Machine-learning estimates, not calculations

According to ML-estimated HSE06, interstitial Fe in the first coordination shell of the Na interstitial in 4H-SiC (remark: shallow levels aren't counted) has a ε(+2/+1) − E_V of 1.58 eV.
At the surrogate HSE06 level, Ti substituting for W beside a Ca_W substitution in 2H-WSe2 in P63/mmc (remark: shallow levels aren't counted) shows a transition level above valence band (0/-1) of 0.26 eV.
At the ML-HSE06 level, a Co_i interstitial beside Si on the Al site in α-Al2O3 (remark: shallow levels aren't counted) shows a transition level above valence band (-1/-2) of 7.18 eV.
At the ML-estimated HSE06 level, Ca at a site normally held by Ti in the first coordination shell of interstitial Cl in anatase TiO2 in I41/amd (remark: shallow levels aren't counted) shows a transition level for +1/-1 relative to the VBM of 1.24 eV.
According to ML-estimated HSE06, Ba on Si's site next to Sb on Si's site in silicon (remark: shallow levels aren't counted) has a ε(+2/+1) − E_V of 0.06 eV.
According to ML-estimated HSE06, a Be atom occupying a Ga site paired with W at an In site in CuAu-I ordered InGaAs2 in P-4m2 (an ordered alloy) (remark: shallow levels aren't counted) has an energy of the +2/+1 transition above the valence band top of 0.29 eV.
According to estimated HSE06, a nearest-neighbor pair of Se replacing an O atom and La on the Hf site in HfZrO4 in Pc (an ordered alloy) (remark: shallow levels aren't counted) has a thermodynamic charge transition level (+1/-1) from the valence band of 2.06 eV.
At the surrogate HSE06 level, a N interstitial beside a H atom at an interstitial site in α-quartz SiO2 (remark: shallow levels aren't counted) shows a transition level above valence band (0/-2) of 7.14 eV.